Output of a DFT surrogate for materials that may not exist (not calculations):

Task: estimate the ML-r²SCAN+rVV10 with HSE06 band edges result for a Sb monovacancy (VSb) in ZnIn4Sb4Se (space group No. 160) (remark: further charges may be stable).
Answer: transition level above valence band (+1/0) 0.2 eV